This document contains no calculations or measurements, only machine-learned estimates of what each named method would give. Some random noise has been added.

Modelling the H-Sb pair (H_i–Sb_Ge) in zinc-blende SiGe (F-43m, ordered alloy structure) with surrogate HSE06, one finds that the binding energy (positive if they attract) (between neutral defects) is 0.3 eV.
What does surrogate HSE06 give for the binding energy of the complex (positive = bound) for neutral pair from neutral constituents of the oxygen-nitrogen pair (O$_{i}$–N$_{Si}$) in zinc-blende SiGe (F-43m, atomically ordered alloy)? about 1.25 eV.
The table lists the surrogate HSE06 stepwise interstitial binding energy for the complex formed when a single Zn interstitial joins a monovacancy with two P substituted in its first shell in diamond cubic Si (Fd-3m) (remark: all defects neutral) as 5.0 eV.
Our surrogate HSE06 estimate of the interstitial detachment energy (cost of moving the added interstitial far from the cluster, all species neutral) for one W atom in an interstitial position attached to the vacancy-dopant cluster C3V in diamond-cubic Ge (Fd-3m) is about 5.09 eV.
Going by surrogate HSE06, the trapping energy (energy released when the neutral cluster binds one more neutral interstitial) for diamond-cubic Ge (Fd-3m) containing an interstitial Na atom attached to a vacancy decorated with one As on adjacent substitutional sites should be 1.7 eV.
The surrogate HSE06 functional places the capture energy (drop in energy on adding one neutral interstitial to the neutral cluster) for an extra Ta atom between lattice sites attached to a dopant-vacancy complex of composition Zn3V in diamond cubic Si (Fd-3m) at 2.31 eV.
Method: surrogate HSE06; property: association energy for neutral defects (isolated defects minus complex); structure: an Y–Se defect pair (Y_Si–Se_Si) in silicon-I; value: 2.1 eV.
According to surrogate HSE06, the interstitial trapping energy for Mo at an interstitial site bound to a monovacancy with three N substituted in its first shell in diamond-cubic Ge (#227) (remark: all defects neutral) equals about 2.8 eV.
Question: For Al in an interstitial position paired with Pd in an interstitial position (Alᵢ–Pdᵢ) in Ge, what is the binding energy (positive if they attract) (between neutral defects) in surrogate HSE06? Answer: 0.9 eV.
Modelling the defect in diamond cubic silicon made by adding the N interstitial to a dopant-vacancy complex of composition Te2V with surrogate HSE06, one finds that the capture energy (drop in energy on adding one neutral interstitial to the neutral cluster) is 2.8 eV.
With exchange and correlation described by surrogate HSE06, the pair binding energy for neutral pair from neutral constituents (energy released on pairing) for the In-B pair (In_Si–B_i) in silicon is about 1.8 eV.
Surrogate HSE06 predicts the binding energy (positive if they attract) (between neutral defects) for a pair made of an As-on-Si substitution and a Cu-on-Si substitution in zinc-blende Si$_{0.5}$Ge$_{0.5}$ (an ordered alloy) to be 0.7 eV.
Within surrogate HSE06, the binding energy (positive if they attract) (between neutral defects) for interstitial Mo next to interstitial Zr in diamond-cubic Ge (Fd-3m) comes to 1.6 eV.
Using surrogate HSE06, we find that the association energy (neutral pair from neutral constituents, positive if bound) for Ru at an interstitial site complexed with a Sn-for-Si substitution (Ruᵢ–Sn_Si) in zinc-blende Si₀.₅Ge₀.₅ (an ordered alloy) is 0.0 eV.
